Calculated results with some random noise added

With approximate HSE06, we obtain for ruthenium migration by the interstitial mechanism in InGaAs2 (P-4m2) (ordered zinc-blende, charge +1, unpaired electrons: 1) (remark: The search reached its limit of time before it had tried every likely hop, so a lower path is likelier than usual) a rate-limiting migration barrier (within the (0 0 1) plane) of 0.28 eV.
With approximate r2SCAN, we obtain for B_Si–V_Si pair in NiSi2 (fluorite-type) a migration barrier (in all three dimensions) of 1.36 eV.